Estimates, from a fitted model

Columns: ML-estimated volume per atom [Å³]; ML-estimated T_m [K]
BiSCl0.85Br0.15 | 25.6, 806
P6_3/mmc Mn3I9.5Cl0.5 | 38.0, 693
Ho0.3Y0.7Bi | 30.5, 2096
Ca2FNaSe8Si2Ti | 23.9, 1080
Pnma K2FeAs2H2O6 | 14.52, 779
BiCrS | 22.0, 1157
BaIPZn | 30.5, 1327
K2ScSi4S10F | 23.9, 1058
AlCuHg2Se4 | 24.5, 1181
Ba28Sn11 | 44.0, 1193
Rb3YAs2O8 | 17.19, 1519
CuH3NO5 | 9.92, 492
Cl2FeH8P4 | 13.78, 425
LaP11 | 20.5, 1029
Fe0.25Cu0.75 | 11.95, 1231
Cs5F10Li2Pr | 20.0, 953
Co2I2OTl | 25.5, 929
Hg3LaNO7 | 15.51, 1013
MoC | 10.25, 2913
O4SeSiY2 | 14.25, 1920
P2_1/c C6Cl3H2O7Tl | 14.61, 435
Cs5F20Rb2ReY2 | 19.53, 862
F22K6Mg3Nb2 | 14.46, 1003
CeZn0.8SbSe | 26.4, 1533
MgSc2Te4 | 30.0, 1491
EuO3Y | 14.49, 2487
C2/m As2Eu5IO10 | 15.87, 1657
Gd2LiMoO6 | 11.96, 1777
AlCu2N | 11.37, 1309
AuI5O2PdRb2 | 32.7, 658
BeSeO4 (beryllium selenate) | 12.44, 912
IrCo0.4Os3.6 | 13.80, 2691